Output of a DFT surrogate for possibly hypothetical materials:

When a Sb dopant on a Ge site in SrGa₂Ge₂O₈ (P2₁/c) is calculated with ML-r²SCAN with HSE06 band edges (remark: further charges may be stable), the acceptor ionization energy (-/0) is 3.82 eV.
We ran ML-HSE06 + SOC on In0.1875Ga0.8125Sb/AlAs0.25Sb0.75 on In0.25Al0.75Sb(001) (remark: this method failed a lab check) and found that its valence band offset Ev(In₀.₁₈₇₅Ga₀.₈₁₂₅Sb) − Ev(AlAs₀.₂₅Sb₀.₇₅) is 0.45 eV.
When a S monovacancy in cesium yttrium sulfide (CsYS₂) (R3̄m) is calculated with ML-HSE (remark: further charges may be stable), the transition level ε(0/+) measured from the VBM is 2.92 eV.
When SrBiO(AsO₄) (P1̄) is calculated with ML-r²SCAN, the r2SCAN high-frequency relative permittivity is 3.64.
We ran ML-r²SCAN with HSE06's shift on a-B₁₄.₃Hf₁₃.₉Ba₁₃Al₃.₆O₃₀.₄N₂₄.₈ (remark: a learned potential made the glass; this method failed a lab check) and found that its estimated band gap energy by the Tauc method is 3.63 eV.
We ran ML-GW (G0W0 from HSE06) on lanthanum gallium selenide (La₄GaSe₃) (Pm3̄m) and found that its estimated band gap is 0.12 eV.
We ran ML-r²SCAN+rVV10 on a-La-Se-Ag (22 at.% Se and 4 at.% Ag, balance La) (remark: a learned potential made the glass) and found that its E is 35.8 GPa.
When amorphous Fe78P16Mo6 is calculated with ML-r²SCAN (remark: a learned potential made the glass; the modulus is about 15% above a fully relaxed glass's), the E is 148 GPa.
We ran ML-r²SCAN on the (001) surface plane of sodium niobium nitride (Na₃Nb₈N₁₂) (C2/m) and found that its work function is 2.39 eV.
We ran ML-r²SCAN on V3WSi2 (P4/mmm) and found that its estimated band gap is 0.00 eV.
We ran ML-r²SCAN+rVV10 with HSE06 band edges on Pnnm RuAs₂(010)/Cmc2₁ Sr₂Nb₂O₇(010) and found that its valence band offset Ev(RuAs₂) − Ev(Sr₂Nb₂O₇) is 2.29 eV.
When the (001) surface plane of sodium indium sulfide (NaInS₂) (P4̄m2) is calculated with ML-r²SCAN+rVV10, the VBM depth below vacuum is 4.20 eV.